# Surrogate-model predictions (not first-principles results)

ML-r2SCAN+rVV10 run on BaBi₁₁Li₂Sn₂ (Cmcm) finished: LSPR quality factor −ε′/ε″ (λ = 633 nm) = 0.62
ML-r2SCAN run on MnNbPd₄ (C2/m) finished: LSPR quality factor −ε′/ε″ (λ = 633 nm) = 0.00
ML-r2SCAN run on LaPPd₅ (P4/mmm) finished: LSPR quality factor −ε′/ε″ (λ = 633 nm) = 0.00
ML-r2SCAN run on GeHf₃Pd₁₂ (P4/mmm) finished: LSPR quality factor −ε′/ε″ (λ = 633 nm) = 0.00
ML-r2SCAN run on CoIr₂ (P3̄m1) finished: LSPR quality factor −ε′/ε″ (λ = 633 nm) = 0.75
ML-r2SCAN run on La₂MgSc (Immm) finished: LSPR quality factor −ε′/ε″ (λ = 633 nm) = 0.45
ML-r2SCAN run on AsAuB₂Nb₄ (Cmcm) finished: LSPR quality factor −ε′/ε″ (λ = 633 nm) = 0.00
ML-r2SCAN run on Ag₃Cu₁₃Ni₃Ta₇ (R3c) finished: LSPR quality factor −ε′/ε″ (λ = 633 nm) = 0.17
ML-r2SCAN run on Ca₂Ga₃GePd₄ (P4̄m2) finished: LSPR quality factor −ε′/ε″ (λ = 633 nm) = 1.28
ML-r2SCAN run on AgNiPt₆ (P4/mmm) finished: LSPR quality factor −ε′/ε″ (λ = 633 nm) = 0.86
ML-r2SCAN run on CrMn₉Sn₂ (P4/mmm) finished: LSPR quality factor −ε′/ε″ (λ = 633 nm) = 0.07
ML-r2SCAN run on Mg17ZnIn3GaAu4 (P4/mmm) finished: LSPR quality factor −ε′/ε″ (λ = 633 nm) = 0.72